We used a machine-learned model to estimate what the named method would give for every value below; these are not calculations or measurements. Some random noise has been added.

Checked the ML-predicted HSE incremental interstitial binding energy for the defect in Si (elemental silicon) made by adding a single Ni interstitial to a monovacancy with two Sb substituted in its first shell (remark: all defects neutral) and got 2.6 eV.
With ML-predicted HSE, the binding energy Eb (neutral defects, energy cost of separating the pair) for a pair made of Au substituting for Ge and an interstitial Fe atom in zincblende SiGe (ordered mixed crystal) is 0.88 eV.
Property: binding energy of the added interstitial; system: the C_i defect held at the Mg3V cluster in Ge (remark: all defects neutral); ML-predicted HSE value: about 3.7 eV.
Question: For a vacancy with two B on neighbouring lattice sites in diamond cubic Si (Fd-3m) with a single Co interstitial attached (remark: all defects neutral), what is the incremental interstitial binding energy in ML-predicted HSE? Answer: 3.2 eV.
With ML-predicted HSE, the attachment energy (one extra neutral interstitial joining a neutral cluster, positive if bound) for the dopant-decorated vacancy Zn4V in α-germanium with an interstitial Zn atom attached is 2.8 eV.
Note on phosphorus substituting for germanium neighboring the carbon interstitial in zinc-blende SiGe (chemically ordered alloy): pairing energy (neutral defects, energy released on pairing) with ML-predicted HSE is about 1.4 eV.
Evaluating the binding energy (positive if they attract) (between neutral defects) for Be on Si's site next to Pt on Si's site in diamond cubic Si (Fd-3m) with ML-predicted HSE gives 0.9 eV.
Here the neutral-interstitial binding energy for an extra Al atom between lattice sites attached to a vacancy whose nearest neighbours include two B in Ge is given by ML-predicted HSE as 6.3 eV.
Entry for a rhenium atom occupying a silicon lattice site paired with a zirconium atom occupying a silicon lattice site in zinc-blende Si0.5Ge0.5 (an ordered alloy): ML-predicted HSE pairing energy (> 0 is attractive) for neutral pair from neutral constituents = 0.91 eV.
For the Eb (neutral pair from neutral constituents, positive means attraction) for the Cl-Au pair (Cl_Si–Au_i) in diamond cubic Si, the ML-predicted HSE value is 2.2 eV.
ML-predicted HSE | a single Zr interstitial added to a single Ga3V defect in α-germanium | sequential binding energy (energy with which the preformed neutral cluster holds one further neutral interstitial) | 2.4 eV
Based on ML-predicted HSE, the pairing energy (energy released on pairing) for neutral pair from neutral constituents for an Ag–S defect pair (AgSi–SSi) in Si-I is estimated at about 2.4 eV.
For the total binding energy (neutral cluster relative to all its separate neutral parts, positive if bound) of a single Be3InV defect in germanium, ML-predicted HSE yields 2.4 eV.
The ML-predicted HSE prediction for the capture energy (drop in energy on adding one neutral interstitial to the neutral cluster) of an interstitial Cl atom held at the vacancy-dopant cluster SbV in diamond-cubic Ge (Fd-3m) is 2.82 eV.
